Machine-learning estimates, not calculations

germanium, O_i interstitial beside a nitrogen atom at an interstitial site / surrogate HSE06 (remark: shallow levels aren't counted) / +1/0 thermodynamic level (from VBM): 0.61 eV
baddeleyite (ZrO2), Ga on the Zr sublattice and B on the Zr sublattice on neighbouring sites / surrogate HSE06 / binding energy (attraction positive) for B_Zr(0) + Ga_Zr(0) → B_Zr–Ga_Zr(0): 1.34 eV
bulk 2H-MoS2, C_S-Hf_Mo complex / surrogate HSE06 / binding energy (Fermi level at mid-gap): 0.2 eV
2H-AlN, substitutional Sc on the Al sublattice paired with an extra, interstitial Cl atom / ML-predicted HSE06 / association energy for Sc_Al(0) + Cl_i(+1) → Sc_Al–Cl_i(+1): 0.43 eV
α-Al2O3, 1NN complex of the Ca_Al substitutional defect with the S-on-O substitution / surrogate HSE06 / energy released by the reaction Ca_Al(-1) + S_O(+2) → Ca_Al–S_O(+1): 1.78 eV
rhombohedral LaAlO3, one B atom in place of a host Al atom immediately neighbouring the Ba-on-Al substitution / ML-estimated HSE06 (remark: shallow levels aren't counted) / transition level above valence band (+3/+2): 0.11 eV
wurtzite GaN, first-neighbour pair formed by the V_Ga defect and an empty Ga lattice site / ML-estimated HSE06 / energy lowering upon pairing, v_Ga(+1) + v_Ga(+1) → v_Ga–v_Ga(+2): 0.63 eV
zinc-blende ZnTe, complex of potassium on the zinc site and nitrogen in place of one tellurium atom / ML-predicted HSE06 (remark: shallow levels aren't counted) / thermodynamic -1/-2 level above the valence band: 0.52 eV
wurtzite ZnO, Sc_Zn substitution next to the Zn vacancy / estimated HSE06 / binding energy (positive if they attract) (between neutral defects): 2.54 eV
diamond, S interstitial in charge state -2 / surrogate r2SCAN / activation energy for migration: 3.8 eV
GeO2, Ga_Ge with a neighbouring V_Ge [-5], rutile / estimated r2SCAN / long-range migration barrier: 2.51 eV
monoclinic HfO2 (P21/c), C on Hf's site next to W on Hf's site / surrogate HSE06 (remark: shallow levels aren't counted) / +1/0 thermodynamic level (from VBM): 3.65 eV
zinc-blende CdTe, interstitial cadmium beside strontium substituting for cadmium / ML-estimated HSE06 / pair binding energy (Sr_Cd(0) + Cd_i(0) → Sr_Cd–Cd_i(0)): 0.17 eV
4H-SiC, In_C–V_C pair in charge state -1 / ML-predicted r2SCAN / rate-limiting migration barrier: 5.39 eV
hexagonal La2O3 (P-3m1), interstitial H atom as a nearest neighbour of As occupying one La site / estimated HSE06 (remark: shallow levels aren't counted) / +3/+1 charge-state transition energy above the VBM: 2.44 eV
zinc-blende GaSb, F on Sb's site next to Ga on Sb's site / estimated HSE06 / binding energy for E_F pinned at the valence band's top: 0.61 eV
zinc-blende SiGe, one Br atom in place of a host Si atom next to P on the Ge sublattice, an ordered alloy / ML-HSE06 / defect-pair binding energy for Br_Si(+1) + P_Ge(+1) → Br_Si–P_Ge(+2): 0.31 eV
Hf0.5Zr0.5O2 in hafnia's polar orthorhombic form, with Hf and Zr in alternate (001) planes, nearest-neighbour pair of In on the Hf sublattice and C occupying one Hf site / ML-predicted HSE06 / binding energy (positive if they attract) (Fermi level at the host's own trapped hole's level): 0.48 eV
Si (Fd-3m), Au_Si bound to a nearest-neighbour Si vacancy in charge state +1, diamond-cubic / ML-HSE06 / migration barrier: 1.18 eV
3C-GaP, F in place of one P atom next to a Ga vacancy / ML-estimated HSE06 / binding energy of the +1 complex: 2.45 eV
HfSiO4 (I41/amd), substitutional Ge on the Si site and a single Zr atom replacing Hf side by side / ML-predicted HSE06 / binding energy at E_F = the conduction band's bottom: -0.28 eV
h-BN, interstitial Cl next to interstitial Mn / ML-HSE06 / energy released by the reaction Cl_i(0) + Mn_i(+1) → Cl_i–Mn_i(+1): 2.12 eV
wurtzite BeO, interstitial P atoms, q = -1 / ML-r2SCAN / migration enthalpy: 1.5 eV
crystalline InGaZnO4, with Ga and Zn ordered in rows, Ag on In's site next to Na on Zn's site / ML-predicted HSE06 (remark: shallow levels aren't counted) / position of the -1/-2 level above the VBM: 1.16 eV